tetragonal intermetallic GdAl5GaFe6 (space group P4/nmm, No. 129); ML-r2SCAN; modulus of elasticity in shear: 69 GPa
amorphous SiO2/HfO2 with an oxide layer of 75% Ho and 25% Mg; ML-r2SCAN (remark: a learned potential made the glass; this method failed a lab check; the HfO2 is largely crystalline); shift in threshold voltage: -0.348 V